Output of a DFT surrogate for known or invented materials

the (001) Ca₄N₄Sn surface (space group P2₁/c, #14) was studied in ML-r²SCAN, where its ionization potential equals 2.63 eV. the (011̄2) InMo₂O₈V surface (space group P3̄m1, #164) was studied in ML-r²SCAN, where its ionization potential equals 5.80 eV. the (0001) Cs₄O₁₂Ti₅ surface (space group R3̄m, #166) was studied in ML-r2SCAN+rVV10, where its ionization potential equals 4.20 eV. Within ML-r2SCAN+U, the (101) H₃NaNi₂O₁₀Se₂ surface (space group C2/m, #12) is found to have an ionization potential of 7.07 eV. The (001) surface of Sc5IrSi3O15 (space group P21/m) was studied in ML-r²SCAN, where its ionization potential equals 5.76 eV. the (102) stannite Ag₂CdS₄Sn surface was studied in ML-r2SCAN+rVV10, where its ionization potential equals 5.89 eV. the (010) MgO₁₀W₃ surface (space group P2₁/c, #14) was studied in ML-r²SCAN, where its ionization potential equals 8.28 eV. Within ML-r²SCAN, the (100) FFeO₃Te surface (space group P2₁/m, #11) is found to have an ionization potential of 6.87 eV. the (010) K₂Pd₃S₄ surface (space group Fmmm, #69) was studied in ML-r²SCAN, where its ionization potential equals 4.08 eV. the (0001) Bi₂CaS₄ surface (space group R3̄m, #166) was studied in ML-r²SCAN, where its ionization potential equals 6.67 eV. Within ML-r2SCAN+rVV10, the (112) surface of BaGeO2 (space group Cmcm) is found to have an ionization potential of 3.42 eV. Within ML-r²SCAN, the (101) Ga₂₄Ge₅O₄₈Ti surface (space group P2/m, #10) is found to have an ionization potential of 8.14 eV.